Surrogate-model predictions

{"formula": "P6₃/mcm Sc₅Ge₃ (101̄0) on a P6₃/mmc Re (0001) substrate", "xc": "estimated r2SCAN+rVV10", "work of interfacial separation [J m-2]": 3.9}
{"formula": "P6₃/mmc Er (0001) on a Pm3̄m MgAu (111) substrate", "xc": "estimated r2SCAN+rVV10", "work of interfacial separation [J m-2]": 2.8}
{"formula": "P6₃/mmc Ru (101̄1) on an Im3̄m K (110) substrate", "xc": "estimated r2SCAN+rVV10", "work of interfacial separation [J m-2]": 1.3}
{"formula": "P6/mmm BaAg5(0001) on Fd-3m LaNi2(111)", "xc": "estimated r2SCAN+rVV10", "work of interfacial separation [J m-2]": 2}
{"formula": "P6₃/mmc CuAlO₂ (101̄0) on a R3̄m RbLaS₂ (0001) substrate", "xc": "estimated r2SCAN+rVV10", "work of interfacial separation [J m-2]": 0.3}
{"formula": "P6/mmm VB2(10-11) on P-4m2 AlInAs2(112) [zincblende (110)]", "xc": "estimated r2SCAN+rVV10", "remark": "this method failed a lab check: work of separation", "work of interfacial separation [J m-2]": 1.4}
{"formula": "P6₃/mmc C (0001) on a Pm3̄m ScAl₃ (110) substrate", "xc": "estimated r2SCAN+rVV10", "work of interfacial separation [J m-2]": 0.5}
{"formula": "Pm-3m TmMg(100) on I4/mcm W5Si3(110)", "xc": "estimated r2SCAN+rVV10", "work of interfacial separation [J m-2]": 3.5}
{"formula": "Pm3̄m CoAl (110) on an I4/mcm Ta₂B (001) substrate", "xc": "estimated r2SCAN+rVV10", "work of interfacial separation [J m-2]": 4.5}
{"formula": "B-terminated aluminium diboride-type TiB₂ (0001)–TiN (001) interface", "xc": "estimated r2SCAN+rVV10", "remark": "this method has passed no lab check, and failed one on pairs that react", "work of separation (WoS) [J m-2]": 2.8}
{"formula": "Pm3̄n Mo₃Ge (100) on a R3̄m NaInSe₂ (112̄0) substrate", "xc": "estimated r2SCAN+rVV10", "remark": "this method failed a lab check: work of separation", "work of interfacial separation [J m-2]": 2}
{"formula": "P6₃/mmc Tm (101̄0) on a Pnnm CaCl₂ (100) substrate", "xc": "estimated r2SCAN+rVV10", "remark": "this method failed a lab check: work of separation", "work of interfacial separation [J m-2]": 0.7}
{"formula": "R3̄ BaSnF₆ (101̄0) on a P6₃mc AlN (112̄0) substrate", "xc": "estimated r2SCAN+rVV10", "work of interfacial separation [J m-2]": 2}
{"formula": "Fm3̄m Rh (111) on a Fm3̄m CaTe (100) substrate", "xc": "estimated r2SCAN+rVV10", "remark": "this method failed a lab check: work of separation", "work of interfacial separation [J m-2]": 1.6}
{"formula": "P4/mmm Sr₂Nb₅O₉ (001) on an I4̄2d ZnSnP₂ (100) substrate", "xc": "estimated r2SCAN+rVV10", "remark": "this method failed a lab check: work of separation", "work of interfacial separation [J m-2]": 1.1}
{"formula": "P6₃mc CdBr₂ (0001) [4H polytype] on an I4/mmm Ca₄Bi₂O (001) substrate", "xc": "estimated r2SCAN+rVV10", "work of interfacial separation [J m-2]": 0.3}
{"formula": "rock salt-type TiC (001)–Pt (111) interface", "xc": "estimated r2SCAN+rVV10", "remark": "this method has passed no lab check, and failed one on pairs that react", "work of separation (WoS) [J m-2]": 3.2}
{"formula": "P6₃/mmc V₂AlC (0001) on a P6₃/mmc Sr (101̄1) substrate", "xc": "estimated r2SCAN+rVV10", "work of interfacial separation [J m-2]": 2}
{"formula": "R3̄m GeSb₂Te₄ (0001) on a Pnma K₂SO₄ (100) substrate", "xc": "estimated r2SCAN+rVV10", "work of interfacial separation [J m-2]": 0.1}
{"formula": "P4/mmm FePt (100) on an I4/mcm CuAl₂ (110) substrate", "xc": "estimated r2SCAN+rVV10", "work of interfacial separation [J m-2]": 3.9}
{"formula": "P4/mbm Nb3B2(110) on Fd-3m YNi2(111)", "xc": "estimated r2SCAN+rVV10", "work of interfacial separation [J m-2]": 3.8}
{"formula": "Fm3̄m Cu (100) on a Pnma CaH₂ (001) substrate", "xc": "estimated r2SCAN+rVV10", "remark": "this method failed a lab check: work of separation", "work of interfacial separation [J m-2]": 1.3}
{"formula": "P6/mmm LaGa₂ (101̄1) on an I4/mmm Pt₂Si (101) substrate", "xc": "estimated r2SCAN+rVV10", "work of interfacial separation [J m-2]": 2.5}
{"formula": "rock salt-type NaCl (001)–Cd (0001) interface", "xc": "estimated r2SCAN+rVV10", "remark": "this method failed a lab check: a work of adhesion's change between two substrates", "work of separation (WoS) [J m-2]": 0.3}
{"formula": "P63/mcm Hf5Ge3(10-11) on Pnma NiGe(101)", "xc": "estimated r2SCAN+rVV10", "work of interfacial separation [J m-2]": 3.3}
{"formula": "Fm3̄m VH₂ (110) on a P6₃/mmc Ti (101̄1) substrate", "xc": "estimated r2SCAN+rVV10", "work of interfacial separation [J m-2]": 3.9}
{"formula": "rock salt-type NbN (001)–RuAl (110) interface", "xc": "estimated r2SCAN+rVV10", "remark": "this method has passed no lab check, and failed one on pairs that react", "work of separation (WoS) [J m-2]": 3.1}
{"formula": "Pm3̄n Nb₃Au (100) on a P6₃/mmc AuSn (0001) substrate", "xc": "estimated r2SCAN+rVV10", "work of interfacial separation [J m-2]": 3.4}
{"formula": "R3̄m PtCoO₂ (0001) on a P6̄2m SrP (101̄0) substrate", "xc": "estimated r2SCAN+rVV10", "remark": "this method failed a lab check: work of separation", "work of interfacial separation [J m-2]": 3.7}
{"formula": "Pm3̄m MgAu (100) on a P6₃/m Nb₃S₄ (101̄0) substrate", "xc": "estimated r2SCAN+rVV10", "work of interfacial separation [J m-2]": 1.7}
{"formula": "Fm3̄m Cu (100) on a R3̄m RbLaO₂ (0001) substrate", "xc": "estimated r2SCAN+rVV10", "remark": "this method failed a lab check: work of separation", "work of interfacial separation [J m-2]": 0.5}
{"formula": "rhombohedral MoB2-type MoB₂ (101̄4)–Ca (001) interface", "xc": "estimated r2SCAN+rVV10", "remark": "this method has passed no lab check, and failed one on pairs that react", "work of separation (WoS) [J m-2]": 2.3}